Surrogate-model predictions for real and hypothetical materials (not first-principles results)

With ML-DFT (r2SCAN), we obtain for RhRu₄La₅ (P4/mmm) a bulk modulus K of 93 GPa.

Calculations on YLiTe₂ (R3̄m) with ML-DFT (r2SCAN) yield a bulk modulus K of 33.3 GPa.

Calculations on Ti₃N₂O (P3̄m1) with ML-DFT-PBEsol yield a bulk modulus K of 273 GPa.

Calculations on Rb4HfO4 (P-1) with ML-DFT (r2SCAN) yield a bulk modulus K of 32.2 GPa.